ML estimates for materials that may not exist (not first-principles results):

compound, symmetry, case, method, remark, ionization potential [eV]
PtGeSe(021) surface, "Pmn21, #31", from the bulk band edges, ML-r²SCAN, -, 5.27
In2MgGeS2N6(001) surface, "P21, #4", from the bulk band edges, ML-HSE, -, 6.61
MnRbCs2O4(010) surface, "Imm2, #44", from the bulk band edges, ML-HSE, -, 3.85
Ga2SrBa2P4(010) surface, "C2/m, #12", from the bulk band edges, ML-HSE, -, 3.59
FeYbLiF6(-121) surface, "P-1, #2", from the bulk band edges, ML-r²SCAN+U, -, 5.92
Cu4V3Mg2O14(100) surface, "P-1, #2", from the bulk band edges, ML-r²SCAN, -, 6.66
C15H18N4O3(10-1) surface, "P21, #4", from the bulk band edges, ML-HSE, -, 5.88
MnZn2CaF8(100) surface, "I-4, #82", from the bulk band edges, ML-r²SCAN+U, -, 7.71
Sb3O2F5, P2/c, "(11-1) surface, from the bulk band edges", ML-HSE, -, 7.27
Cd9Zn3Rb8O16(311) surface, "Fmmm, #69", from the bulk band edges, ML-HSE, -, 4.32
SrLiB3S6(001) surface, "Cc, #9", from the bulk band edges, ML-HSE, -, 6.81
SnNbO3, P21/c, "(001) surface, from the bulk band edges", ML-HSE, -, 4.92
Ca4OCl6, P63mc, "(10-10) surface, from the bulk band edges", ML-r²SCAN, -, 7.27
ZnYAsO(001) surface, "P4/nmm, #129", from the bulk band edges, ML-HSE, -, 4.95
Ca5Fe2C8O24(001) surface, "P21/c, #14", from the bulk band edges, ML-r²SCAN, -, 6.70
AlCa3N3(010) surface, "P21/c, #14", from the bulk band edges, ML-r²SCAN, -, 3.11
VLuO4(101) surface, "I41/a, #88", from the bulk band edges, ML-HSE, -, 7.08
Y2O2S, P-3m1, "(01-13) surface, from the bulk band edges", ML-r²SCAN, -, 5.66
MnTiO4, P2/m, "(001) surface, from the bulk band edges", ML-HSE, -, 8.58
Mo4GaLiO8(100) surface, "F-43m, #216", from the bulk band edges, ML-HSE, -, 5.08
PtZnS3(0001) surface, "R-3, #148", from the bulk band edges, ML-HSE, -, 6.38
Zn2Mg3Ca6Ba4O15(10-10) surface, "R3c, #161", from the bulk band edges, ML-r²SCAN, -, 4.07
SnSbHoS4(100) surface, "P21, #4", from the bulk band edges, ML-r²SCAN+rVV10, 4f levels left out, 5.16
SnS(100) surface, "Pnma, #62", from the bulk band edges, ML-HSE, -, 4.75